Surrogate-model predictions

| Crystal | Space group | Case | Theory | Remark | Result |
|---|---|---|---|---|---|
| 4H-SiC | - | carbon-on-silicon antisite defect neighboring antimony at the silicon position (C_Si–Sb_Si) | estimated HSE06 hybrid DFT | shallow levels aren't counted | transition level above valence band (+1/-1) 3.12 eV |
| alpha-Al2O3 | R-3c, No. 167 | beryllium at an interstitial site neighboring chromium at an interstitial site (Be_i–Cr_i) | ML-predicted HSE06 hybrid DFT | shallow levels aren't counted | transition level above valence band (+5/+4) 1.07 eV |